Predictions of a model fitted to DFT (not calculations):

C16H12SrN6S4 in P21/c, monoclinic | ML-r²SCAN+rVV10 shifted to the HSE06 gap | ideal solar cell efficiency for a 0.5 μm thick absorber with direct absorption only: 2.3 %
NaInF4 in Pbcn, orthorhombic | ML-r²SCAN | predicted change in the smallest direct energy gap per unit volumetric strain: -2.14 eV
Li2CrFe5F13 in P-3, trigonal | ML-r²SCAN+U shifted to the HSE06 gap | birefringence at a wavelength of 589 nm: 0.030
Hf3CuAl2C in Fd-3m | ML-r²SCAN | reflectivity at the bottom of the spectral dip: 42.8 %